Predictions of a model fitted to DFT for possibly hypothetical materials (not simulated directly)

Calculations on tetragonal CoNaO₂ (space group I4̄2d, no. 122) with ML-r2SCAN+U yield a predicted band gap of 1.3 eV.
With ML-PBEsol, we obtain for tetragonal Ag₂UGe₂ (space group I4/mmm, no. 139) a resistivity ρ at 300 K of 59 uOhm cm.
With ML-r2SCAN, we obtain for tetragonal Co₂FeHf (space group P4/mmm, no. 123) a resistivity ρ at 300 K of 13 uOhm cm.
With ML-r2SCAN+rVV10, we obtain for a-As–Te–Se (19 at.% As, 52 at.% Te and 29 at.% Se) (remark: a learned potential made the glass) a per-atom formation energy of 0.1 eV atom⁻¹.
Calculations on LaZn5 on AlN(000-1) with ML-r2SCAN yield an areal energy density of the interface of 1.6 J/m^2.
Calculations on the TiPt₃/CdSe (101̄0) contact with ML-r2SCAN with HSE06 band edges (remark: this method failed a lab check) yield a φ_Bn of 0.0 eV.
Calculations on Tm2O3 (space group Ia-3) with ML-r2SCAN yield an average linear thermal expansivity at T = 300 K of 6 ppm/°C.
Calculations on a neutral vacant O site (Va_O) in triclinic Mn₂ZrBa₃O₉ (space group P1, no. 1) (O-rich) with ML-r2SCAN yield a defect formation enthalpy ΔH_f of 2.9 eV.
With ML-r2SCAN with HSE06 band edges, we obtain for interstitial K in SrGeO3 (space group Pnma) (in the growth that favours it most) (remark: further charges may be stable) a formation energy for E_F in the middle of the band gap of 7.5 eV.
Calculations on rhombohedral AsThSe₃ (space group R3̄, no. 148) with ML-HSE06+D3 yield a predicted band gap of 1.5 eV.
Calculations on Ni5SiAl4 (space group P4/mmm) with ML-r2SCAN yield a bulk elastic modulus of 185 GPa.
With ML-r2SCAN+rVV10, we obtain for monolayer Sb₂Te₃/Fe (110) an unrelaxed W_sep of 2.3 J/m^2.
Calculations on the TaC/Ga₂AsP (110) contact with ML-r2SCAN yield an areal energy density of the interface of 1.1 J/m^2.
Calculations on the crystalline Ta₃NbC₄–Al₂O₃ interface, interfacial oxygen 2 nm⁻² with ML-r2SCAN (remark: a learned potential made the glass) yield a rigid work of separation of 2.9 J/m^2.
Calculations on amorphous Al0.5Ta0.5O1.45N0.36 on InP with ML-r2SCAN with hybrid band edges (remark: a learned potential made the glass; this method failed a lab check) yield a conduction band discontinuity ΔE_c (positive if higher in Al₀.₅Ta₀.₅O₁.₄₅N₀.₃₆) of 1.9 eV.
Calculations on the triclinic Zn₃As₂O₈(100) surface (space group P1̄, no. 2) (from the bulk band edges) with ML-r2SCAN yield an E_vac − E_VBM of 7.7 eV.
Calculations on 3C-SiC covered by Ti₀.₆Zn₀.₄O₁.₆ with ML-r2SCAN with hybrid band edges (remark: a learned potential made the glass; this method failed a lab check) yield a conduction band discontinuity ΔE_c (positive if higher in Ti₀.₆Zn₀.₄O₁.₆) of 1.1 eV.
With ML-HSE06, we obtain for monoclinic TiZr₂Pb₃O₉ (space group P2₁, no. 4) a predicted band gap of 3.9 eV.
Calculations on a neutral vacant O site (Va_O) in tetragonal MnZrPb₂O₆ (space group I4mm, no. 107) (O-rich) with ML-r2SCAN yield a defect formation enthalpy ΔH_f of 3.1 eV.
With ML-r2SCAN+rVV10, we obtain for a neutral vacant Ge site (Va_Ge) in monoclinic Tc₂GeTe₁₂As (space group C2/m, no. 12) (Ge-rich) a defect formation enthalpy ΔH_f of 1.1 eV.
Calculations on a film of Li₃TaO₄ (001) [C2/c] on Si (111) [Fd3̄m] with ML-r2SCAN+rVV10 with HSE06 band edges yield a valence band discontinuity ΔE_v (positive if higher in Li₃TaO₄) of -4.2 eV.
With ML-r2SCAN+rVV10 with HSE06 band edges, we obtain for a film of CaO (100) [Fm3̄m] on RbLaSe₂ (0001) [R3̄m] a valence band discontinuity ΔE_v (positive if higher in CaO) of -2.5 eV.
Calculations on a film of SiO₂ (110) [I4̄2d] on CaGe₂O₅ (010) [P1̄] with ML-r2SCAN+rVV10 with HSE06 band edges yield a valence band discontinuity ΔE_v (positive if higher in SiO₂) of -1.1 eV.
With ML-r2SCAN+rVV10, we obtain for R-3m CuRhO2(10-14) on Pcca BiGaO3(100) (remark: this method failed a lab check) a work of separation W_sep of 1.7 J/m^2.